compound, space group, theory, electron band mass [m0]
tetragonal ordered In0.75Ga0.25P, "P-4m2, no. 115", ML-r2SCAN+rVV10, 0.100
tetragonal MgGa2TiO6, "I41/amd, no. 141", ML-r2SCAN+rVV10, 1.09
monoclinic Ce3ScTe6, "C2, no. 5", "ML-r2SCAN+rVV10, without spin-orbit coupling, over all directions", 4.2
tetragonal Ti3FeCo3Sb6O24, "P42nm, no. 102", ML-r2SCAN+U, 0.65
triclinic CsK3Na16Si4Sb12, "P-1, no. 2", ML-r2SCAN+rVV10, 0.97
rhombohedral CdMn3Cl8, "R-3m, no. 166", ML-r2SCAN+U, 0.68
rhombohedral Tl3ZrAs3S8, "R-3m, no. 166", ML-r2SCAN+rVV10, 0.276
tetragonal BaPd2O3, "I41/amd, no. 141", "ML-r2SCAN, without spin-orbit coupling, over all directions", 1.72
monoclinic (N4H8O2S2)(N4H6O4), "P2/c, no. 13", ML-r2SCAN+rVV10, 1.81
Tb2Hf2O7, Fd-3m, ML-r2SCAN, 0.61
monoclinic RbNi2H3S2O10, "C2/m, no. 12", ML-r2SCAN+U, 29
orthorhombic RbTlBr4, "Pnma, no. 62", ML-r2SCAN+U+rVV10, 0.61
monoclinic YTcO4, "C2/c, no. 15", ML-r2SCAN+U, 2.75
Cd8Ge3Bi4O20, Pbam, ML-r2SCAN, 0.52
Cs2Ba2Na2Y2Si4O15, P1, ML-r2SCAN, 0.49
K2TlGaCl4, P2/m, ML-r2SCAN+rVV10, 0.63